K2C3O5N4 [P2_1/c, no. 14], (010) face, from the bulk band edges by ML-r²SCAN -> ionization potential 5.9 eV
CaSnF6 [R-3, no. 148], (11-20) face, from the bulk band edges by ML-HSE -> ionization potential 11.8 eV
C10H8CuN10 [P2_1/c, no. 14], (100) face, from the bulk band edges by ML-HSE -> ionization potential 7.0 eV
SrB3O3(OH)5·H2O [P-1, no. 2], (001) face, from the bulk band edges by ML-HSE -> ionization potential 7.7 eV
BaCaZrGeO6 [C2/c, no. 15], (10-1) face, from the bulk band edges by ML-r²SCAN -> ionization potential 6.3 eV
RbMnO4 [Pnma], (210) surface, from the bulk band edges by ML-HSE -> ionization potential 8.9 eV
LaCl3 [P6_3/m, no. 176], (10-10) face, from the bulk band edges by ML-r²SCAN+rVV10 -> ionization potential 8.2 eV
TlSn2Cl5 [I4/mcm, no. 140], (001) face, from the bulk band edges by ML-HSE -> ionization potential 6.4 eV
In2TaO5 [P1, no. 1], (-111) face, from the bulk band edges by ML-HSE -> ionization potential 6.4 eV
BiTiSbO6 [P-31c, no. 163], (0001) face, from the bulk band edges by ML-HSE -> ionization potential 5.7 eV
Bi2Mn2O7 [Fd-3m], (111) surface, from the bulk band edges by ML-r²SCAN -> ionization potential 5.5 eV
YBO2S [Cmc2_1, no. 36], (110) face, from the bulk band edges by ML-r²SCAN -> ionization potential 6.0 eV
Ga2Bi3RuSe11 [C2, no. 5], (001) face, from the bulk band edges by ML-r²SCAN+rVV10 -> ionization potential 5.2 eV
Am2SiO5 [P2_1/c, no. 14], (010) face, from the bulk band edges by ML-r²SCAN -> ionization potential 4.7 eV
RuN3Cl2 [P-1, no. 2], (001) face, from the bulk band edges by ML-r²SCAN+rVV10 -> ionization potential 6.4 eV
K14Ni3H7C9N3O18 [P6_3, no. 173], (10-10) face, from the bulk band edges by ML-HSE -> ionization potential 4.3 eV